Surrogate-model predictions

monoclinic ZrO2, Ca on the Zr sublattice as a nearest neighbour of Be substituting for Zr / estimated HSE06 (remark: shallow levels aren't counted) / +1/0 ionization level above the VBM: 0.72 eV
cubic Sc2O3, Cl interstitial with substitutional Hf on the Sc site as its nearest neighbour / ML-predicted HSE06 (remark: shallow levels aren't counted) / energy of the +1/0 transition above the valence band top: 3.55 eV
SiGe, ordered as zinc blende (the real alloy is random), O on the Ge sublattice with the Lu-on-Ge substitution as its nearest neighbour / ML-predicted HSE06 (remark: shallow levels aren't counted) / transition level for +1/0 relative to the VBM: 0.46 eV
monoclinic HfO2 in P21/c, single I atom replacing O immediately neighbouring a single C atom replacing O / surrogate HSE06 (remark: shallow levels aren't counted) / thermodynamic charge transition level (+3/+2) from the valence band: 2.52 eV
4H-SiC, Al in place of one Si atom paired with an Au_C substitution / estimated HSE06 (remark: shallow levels aren't counted) / -1/-2 level, VBM-referenced: 2.15 eV
beta-Ga2O3 in C2/m, Hf_Ga-Mo_Ga pair / estimated HSE06 (remark: shallow levels aren't counted) / (+2/+1) level measured from the valence band maximum: 2.75 eV
wurtzite GaN, interstitial F and the N interstitial on neighbouring sites / surrogate HSE06 (remark: shallow levels aren't counted) / thermodynamic +1/0 level above the valence band: 1.12 eV
h-BN in P63/mmc, Lu-on-B substitution with interstitial O as its nearest neighbour / estimated HSE06 (remark: shallow levels aren't counted) / ε(+2/+1) − E_V: 0.24 eV
HfZrO4 in Pc, nearest-neighbor pair of a Mn_i interstitial and Ge in place of one Hf atom, an ordered alloy / ML-HSE06 (remark: shallow levels aren't counted) / transition level above valence band (+2/+1): 2.78 eV
diamond cubic Si in Fd-3m, Co on Si's site next to N on Si's site / ML-predicted HSE06 (remark: shallow levels aren't counted) / +1/0 charge-state transition energy above the VBM: 0.1 eV
α-Ge, C atom occupying a Ge site paired with La replacing a Ge atom / ML-predicted HSE06 (remark: shallow levels aren't counted) / transition level above valence band (0/-1): 0.2 eV
wurtzite BeO, nearest-neighbor pair of Ta in place of one Be atom and a Li atom occupying a Be site / ML-predicted HSE06 (remark: shallow levels aren't counted) / position of the +2/+1 level above the VBM: 3.84 eV
zinc-blende GaAs, Na_Ga substitutional defect and W on the Ga sublattice on neighbouring sites / ML-estimated HSE06 (remark: shallow levels aren't counted) / 0/-1 charge-state transition energy above the VBM: 0.92 eV
bixbyite Y2O3, nearest-neighbor pair of Si at an Y site and Be substituting for Y / estimated HSE06 (remark: shallow levels aren't counted) / ε(+1/0) − E_V: 1.32 eV
anatase TiO2, complex of W at a Ti site and interstitial C / ML-predicted HSE06 (remark: shallow levels aren't counted) / 0/-1 level, VBM-referenced: 3.55 eV
θ-Al2O3, Si substituting for Al in the first coordination shell of Li substituting for Al / ML-predicted HSE06 (remark: shallow levels aren't counted) / (+2/+1) level measured from the valence band maximum: 0.08 eV
C in Fd-3m, nearest-neighbour configuration of Be occupying one C site and Ga at a site normally held by C / surrogate HSE06 (remark: shallow levels aren't counted) / E(0/-1) − E_VBM: 1.61 eV
wurtzite AlN, K on Al's site next to Mn on Al's site / estimated HSE06 (remark: shallow levels aren't counted) / transition level above valence band (+1/0): 1.06 eV
β-Si3N4, one H atom in an interstitial position with Sn at a site normally held by Si as its nearest neighbour / ML-estimated HSE06 (remark: shallow levels aren't counted) / -1/-3 thermodynamic level (from VBM): 5.14 eV
tetragonal SrTiO3 in I4/mcm, zirconium on the strontium site paired with an extra, interstitial oxygen atom / ML-HSE06 (remark: shallow levels aren't counted) / +3/+2 level relative to the VBM: 0.69 eV
quartz (SiO2) in P3221, vacancy on the silicon site next to interstitial iron / ML-predicted HSE06 (remark: shallow levels aren't counted) / transition level above valence band (0/-1): 4.02 eV
tetragonal GeO2, Be on the Ge site paired with a N interstitial / estimated HSE06 (remark: shallow levels aren't counted) / E(+2/+1) − E_VBM: 0.27 eV
zinc-blende ZnS, single Y atom replacing Zn and the Fe_i defect side by side / ML-estimated HSE06 (remark: shallow levels aren't counted) / ε(+3/+2) − E_V: 0.37 eV
hafnon, HfSiO4, single Cd atom replacing Hf directly beside C at an interstitial site / estimated HSE06 (remark: shallow levels aren't counted) / transition level above valence band (-1/-2): 4.49 eV
rock-salt MgO, Be on the Mg site next to an extra, interstitial Cu atom / ML-estimated HSE06 (remark: shallow levels aren't counted) / transition level above valence band (+3/+2): 0.22 eV
zinc-blende CdTe, one Ag atom in place of a host Cd atom immediately neighbouring the Na-on-Cd substitution / estimated HSE06 (remark: shallow levels aren't counted) / 0/-1 level relative to the VBM: 0.09 eV
zinc-blende InP, Al on In's site next to P on In's site / ML-HSE06 (remark: shallow levels aren't counted) / position of the +2/+1 level above the VBM: 0.92 eV
InGaZnO4 in P2/m, Al on In's site next to Ca on Ga's site, an ordered alloy / ML-HSE06 (remark: shallow levels aren't counted) / 0/-1 ionization level above the VBM: 0.72 eV